Surrogate-model predictions

Crystal, Symmetry, System, Method, Result
HfO2, Pca21, Mg atom occupying a Hf site next to an O_i interstitial, surrogate HSE06, binding energy (positive if they attract) (between neutral defects) 1.59 eV
wurtzite AlN, -, nearest-neighbor pair of a beryllium atom at an interstitial site and calcium at an aluminum site, ML-HSE06, binding energy (positive if they attract) (Ca_Al(-1) + Be_i(+2) → Ca_Al–Be_i(+1)) 1.87 eV
4H-SiC, P63mc, Sc on Si's site next to Ta on Si's site, ML-predicted HSE06, "energy lowering upon pairing, Sc_Si(-1) + Ta_Si(0) → Sc_Si–Ta_Si(-1) 0.27 eV"
α-Al2O3, -, substitutional Zn on the Al sublattice paired with a Li interstitial, surrogate HSE06, binding energy (positive if they attract) (between neutral defects) 7.76 eV
diamond cubic Si, Fd-3m, Zn substituting for Si with the Be_i defect as its nearest neighbour, surrogate HSE06, binding energy (positive if they attract) (between neutral defects) 2.4 eV
MgO, Fm-3m, C_Mg-Ca_Mg pair, ML-HSE06, "complex binding energy, C_Mg(-2) + Ca_Mg(0) → C_Mg–Ca_Mg(-2) 0.61 eV"
HfZrO4, Pc, "As on O's site next to interstitial H, an ordered alloy", ML-HSE06, binding energy (attraction positive) for As_O(-1) + H_i(-1) → As_O–H_i(-2) 0.35 eV
m-ZrO2, -, Ca-on-Zr substitution immediately neighbouring the Cl interstitial, estimated HSE06, binding energy evaluated at the host's own trapped hole's level 0.73 eV
hafnon (HfSiO4), -, interstitial Co next to interstitial N, ML-HSE06, neutral-state association energy 3.9 eV
tetragonal SrTiO3, -, Mn on Sr's site next to Ta on Ti's site, ML-estimated HSE06, "binding energy, neutral complex from neutral partners 0.52 eV"
zinc-blende GaAs, -, extra K atom between lattice sites directly beside N on the As sublattice, ML-estimated HSE06, "energy lowering upon pairing, N_As(0) + K_i(+1) + 2 e⁻ → N_As–K_i(-1) 0.18 eV"
rutile SnO2, P42/mnm, copper replacing a tin atom paired with antimony replacing a tin atom, ML-predicted HSE06, fixed-charge binding energy (q = -1) 1.08 eV
alpha-quartz SiO2, P3221, B_Si-Be_Si complex, ML-estimated HSE06, pair binding energy for a Fermi level at the conduction band's bottom -2.03 eV
bixbyite In2O3, -, Be on In's site next to C on In's site, ML-predicted HSE06, binding energy (positive if they attract) (Be_In(+1) + C_In(+2) → Be_In–C_In(+3)) 0.83 eV
wurtzite GaN, -, Te occupying one N site with the Mg_Ga substitutional defect as its nearest neighbour, ML-predicted HSE06, binding energy (positive if they attract) (Mg_Ga(-1) + Te_N(+1) → Mg_Ga–Te_N(0)) 0.76 eV
β-Si3N4, -, 1NN complex of the P_Si substitutional defect with Zr occupying one Si site, estimated HSE06, binding energy (positive if they attract) (P_Si(+1) + Zr_Si(0) → P_Si–Zr_Si(+1)) 0.28 eV